Machine-learning estimates, not calculations

We ran ML-r2SCAN on interstitial tantalum diffusion in Ge (charge state +1) and found that its migration barrier is 1.54 eV.
We ran estimated HSE06 on interstitial aluminum diffusion in ZnO (zinc oxide) (charge state +1) and found that its migration barrier is 1.13 eV.